Predictions of a model fitted to DFT for materials that may not exist:

Calculations on antisite As on the Cd sublattice (As$_\text{Cd}$) in ordered Mg$_{0.5}$Cd$_{0.5}$As$_2$ (P222$_1$) with ML-r2SCAN meta-GGA (remark: further charges may be stable) yield a (+/0) charge transition level above the VBM of 0.90 eV.